1. two-layer PbBi$_{2}$S$_{4}$ slab: ML-r2SCAN+rVV10 (remark: this method failed a lab check) work of adhesion (W$_{ad}$) 0.280 J m-2
2. two-layer HfSiTe$_{3}$ slab: ML-r2SCAN+rVV10 (remark: this method failed a lab check) work of adhesion (W$_{ad}$) 0.304 J m-2
3. two-layer AlTe slab: ML-r2SCAN+rVV10 (remark: this method failed a lab check) work of adhesion (W$_{ad}$) 0.215 J m-2
4. two-layer SnGeTe$_{3}$ slab: ML-r2SCAN+rVV10 (remark: this method failed a lab check) work of adhesion (W$_{ad}$) 0.317 J m-2